1. In0.25Ga0.75As0.25Sb0.75/In0.25Al0.5625Ga0.1875As0.5Sb0.5 heterojunction, pseudomorphic on InP(110): ML-HSE06 + SOC (remark: this method failed a lab check) conduction band lineup (second layer measured from the first layer) 0.3 eV
2. SiGe (81.25% Ge)/In0.1875Al0.5Ga0.3125P0.1875Sb0.8125 heterojunction, pseudomorphic on InP(001): ML-HSE06 + SOC (remark: this method failed a lab check) conduction band lineup (second layer measured from the first layer) 0.6 eV
3. InAlAs (62.5% In)/In0.5625Ga0.4375As0.5625P0.4375 heterojunction, pseudomorphic on In0.875Al0.125P(001): ML-HSE06 + SOC (remark: this method failed a lab check) conduction band lineup (second layer measured from the first layer) -0.1 eV
4. Zn0.4375Cd0.5625S/InAs on Zn0.5625Cd0.4375S(001): ML-HSE06 + SOC (remark: this method failed a lab check) conduction band lineup (second layer measured from the first layer) -0.4 eV
5. GaAsSb (87.5% Sb)/AlAsSb (75% Sb) heterojunction, pseudomorphic on GaAs(001): ML-HSE06 + SOC (remark: this method failed a lab check) conduction band lineup (second layer measured from the first layer) -0.2 eV
6. Al0.375Ga0.625P0.5Sb0.5/Zn0.875Cd0.125S0.625Te0.375 heterojunction, pseudomorphic on GaAs(110): ML-HSE06 + SOC (remark: this method failed a lab check) conduction band lineup (second layer measured from the first layer) 0.0 eV
7. GaAs0.1875P0.8125/Hg0.25Zn0.375Mg0.375S0.0625Se0.9375 on InP(001): ML-HSE06 + SOC (remark: this method failed a lab check) conduction band lineup (second layer measured from the first layer) -0.2 eV
8. GaAsSb (50% Sb)/In0.375Al0.625As0.75Sb0.25 heterojunction, pseudomorphic on GaAs(001): ML-HSE06 + SOC (remark: this method failed a lab check) conduction band lineup (second layer measured from the first layer) 0.0 eV
9. In0.3125Al0.6875As0.875Sb0.125/In0.875Ga0.125As0.6875P0.3125 on InP(001): ML-HSE06 + SOC (remark: this method failed a lab check) conduction band lineup (second layer measured from the first layer) -0.8 eV
10. In0.8125Al0.1875As0.375P0.625/AlAsSb (43.75% Sb) heterojunction, pseudomorphic on AlP0.5Sb0.5(110): ML-HSE06 + SOC (remark: this method failed a lab check) conduction band lineup (second layer measured from the first layer) 0.3 eV
11. HgZnTe (31.25% Hg)/GaAsSb (68.75% Sb) heterojunction, pseudomorphic on GaSb(001): ML-HSE06 + SOC (remark: this method failed a lab check) conduction band lineup (second layer measured from the first layer) -0.4 eV
12. CdS/Zn0.4375Cd0.5625S0.6875Te0.3125 heterojunction, pseudomorphic on InP(001): ML-HSE06 + SOC (remark: this method failed a lab check) conduction band lineup (second layer measured from the first layer) 0.3 eV
13. In0.3125Ga0.6875P/GaAs0.25P0.75 on AlAs0.875Sb0.125(001): ML-HSE06 + SOC (remark: this method failed a lab check) conduction band lineup (second layer measured from the first layer) -0.1 eV
14. SiGe (18.75% Ge)/MgSTe (6.25% Te) heterojunction, pseudomorphic on GaAs(110): ML-HSE06 + SOC (remark: this method failed a lab check) conduction band lineup (second layer measured from the first layer) 0.6 eV
15. GaAsSb (43.75% Sb)/InGaP (87.5% In) heterojunction, pseudomorphic on Al0.1875Ga0.8125P(001): ML-HSE06 + SOC (remark: this method failed a lab check) conduction band lineup (second layer measured from the first layer) -0.2 eV
16. Ge/Si0.65625Ge0.21875Sn0.125 heterojunction, pseudomorphic on Si0.75Sn0.25(001): ML-HSE06 + SOC (remark: this method failed a lab check) conduction band lineup (second layer measured from the first layer) -0.2 eV
17. In0.1875Al0.4375Ga0.375As/Al0.5625Ga0.4375As0.625Sb0.375 heterojunction, pseudomorphic on InP(001): ML-HSE06 + SOC (remark: this method failed a lab check) conduction band lineup (second layer measured from the first layer) 0.4 eV
18. Al0.0625Ga0.9375Sb/In0.375Al0.625Sb on In0.125Al0.875Sb(001): ML-HSE06 + SOC (remark: this method failed a lab check) conduction band lineup (second layer measured from the first layer) 0.6 eV
19. ZnCdSe (43.75% Zn)/CdSe heterojunction, pseudomorphic on CdSe(001): ML-HSE06 + SOC (remark: this method failed a lab check) conduction band lineup (second layer measured from the first layer) -0.2 eV
20. GaSb/HgZnTe (6.25% Hg) heterojunction, pseudomorphic on CdTe(110): ML-HSE06 + SOC (remark: this method failed a lab check) conduction band lineup (second layer measured from the first layer) 0.6 eV
21. InAlAs (75% In)/In0.75Al0.25As0.5625P0.4375 heterojunction, pseudomorphic on InP(001): ML-HSE06 + SOC (remark: this method failed a lab check) conduction band lineup (second layer measured from the first layer) 0.2 eV
22. GaAs0.375Sb0.625/GaAs0.875P0.125 on InP(001): ML-HSE06 + SOC (remark: this method failed a lab check) conduction band lineup (second layer measured from the first layer) -0.2 eV
23. SiGe (53.125% Ge)/SiGe (75% Ge) heterojunction, pseudomorphic on GaAs(001): ML-HSE06 + SOC (remark: this method failed a lab check) conduction band lineup (second layer measured from the first layer) 0.2 eV
24. AlGaAs (56.25% Al)/In0.125Al0.375Ga0.5As heterojunction, pseudomorphic on GaAs(001): ML-HSE06 + SOC (remark: this method failed a lab check) conduction band lineup (second layer measured from the first layer) -0.1 eV